Within ML-r²SCAN+rVV10 with HSE06 band edges, R3m InSe(0001) on I4/mmm Ca2ZnN2(001) is found to have a valence offset (film less substrate) of -1.15 eV.
Within ML-r²SCANh, As2GeSe (Pna21, #33) is found to have an electronic permittivity of 10.1.